Estimated by a model fitted to DFT

Nb3B2(100) (P4/mbm)/Y2Si2O7(110) (C2/m) stack by estimated r2SCAN+rVV10 (remark: this method failed a lab check: work of separation) → work per unit area to separate the interface into two free surfaces 1.8 J/m²
ZnSe(111)A (F-43m)/La2O2S(0001) (P-3m1) stack by estimated r2SCAN+rVV10 → work per unit area to separate the interface into two free surfaces 0.9 J/m²
WN(0001) (P-6m2)/Pd5B2(100) (C2/c) stack by estimated r2SCAN+rVV10 → work per unit area to separate the interface into two free surfaces 4.8 J/m²
Pnma Ru2Si(001) on P63/mmc PtSn(10-11) by estimated r2SCAN+rVV10 → work per unit area to separate the interface into two free surfaces 3.2 J/m²
Ni2B(101) (I4/mcm)/NiTe2(0001) (P-3m1) stack by estimated r2SCAN+rVV10 → work per unit area to separate the interface into two free surfaces 2 J/m²
Sn(110) (I41/amd)/SrCN2(11-20) (R-3m) stack by estimated r2SCAN+rVV10 (remark: this method failed a lab check: work of separation) → work per unit area to separate the interface into two free surfaces 0.5 J/m²
Fd-3m Ge(100) on Pm-3m SrZrO3(100) by estimated r2SCAN+rVV10 → work per unit area to separate the interface into two free surfaces 1.8 J/m²
RbHoS2(11-20) (R-3m)/AlP(110) (F-43m) stack by estimated r2SCAN+rVV10 → work per unit area to separate the interface into two free surfaces 0.7 J/m²
HfMo2(100) (Fd-3m)/SrS2(001) (I4/mcm) stack by estimated r2SCAN+rVV10 (remark: this method failed a lab check: work of separation) → work per unit area to separate the interface into two free surfaces 3.3 J/m²
Hf2Ge(101) (I4/mcm)/Pt(111) (Fm-3m) stack by estimated r2SCAN+rVV10 → work per unit area to separate the interface into two free surfaces 5.2 J/m²
BaPd(010) (Cmcm)/Tm(10-11) (P63/mmc) stack by estimated r2SCAN+rVV10 → work per unit area to separate the interface into two free surfaces 1.5 J/m²
ZrSi(001) (Cmcm)/ZrGe(001) (Pnma) stack by estimated r2SCAN+rVV10 → work per unit area to separate the interface into two free surfaces 2.2 J/m²
Ni2Si(001) (Pnma)/InBi(001) (P4/nmm) stack by estimated r2SCAN+rVV10 → work per unit area to separate the interface into two free surfaces 1.4 J/m²
Ag(111) (Fm-3m)/Pt2Si(101) (I4/mmm) stack by estimated r2SCAN+rVV10 → work per unit area to separate the interface into two free surfaces 2.3 J/m²
Pnma NiSi(001) on Cmcm VB(111) by estimated r2SCAN+rVV10 → work per unit area to separate the interface into two free surfaces 3.9 J/m²
Ti5Al2C3(0001) (R-3m)/Ca(111) (Fm-3m) stack by estimated r2SCAN+rVV10 → work per unit area to separate the interface into two free surfaces 2 J/m²
Im-3m Fe(110) on R-3m CaGa2As2(11-20) by estimated r2SCAN+rVV10 (remark: this method failed a lab check: work of separation) → work per unit area to separate the interface into two free surfaces 2.4 J/m²
TiN(001) on W2C(101) (ζ-Fe2N structure) by estimated r2SCAN+rVV10 (remark: this method has passed no lab check, and failed one on pairs that react) → reversible work per unit area to separate the interface into two free surfaces 3.1 J/m²
YGe(010) (Cmcm)/RbPrSe2(0001) (R-3m) stack by estimated r2SCAN+rVV10 (remark: this method failed a lab check: work of separation) → work per unit area to separate the interface into two free surfaces 0.4 J/m²
YGe(010) (Cmcm)/BaTiO3(110) (P4mm) stack by estimated r2SCAN+rVV10 (remark: this method failed a lab check: work of separation) → work per unit area to separate the interface into two free surfaces 1.5 J/m²
R-3m Bi4Se3(0001) on R-3 BiI3(01-12) by estimated r2SCAN+rVV10 (remark: this method failed a lab check: work of separation) → work per unit area to separate the interface into two free surfaces 0.3 J/m²
TiRu(110) (Pm-3m)/PdSb2(111) (Pa-3) stack by estimated r2SCAN+rVV10 → work per unit area to separate the interface into two free surfaces 2.9 J/m²
YNi2(111) (Fd-3m)/CrO2(110) (P42/mnm) stack by estimated r2SCAN+rVV10 → work per unit area to separate the interface into two free surfaces 3.4 J/m²
NiSi2(111) (Fm-3m)/Ba3V2O8(0001) (R-3m) stack by estimated r2SCAN+rVV10 (remark: this method failed a lab check: work of separation) → work per unit area to separate the interface into two free surfaces 0.4 J/m²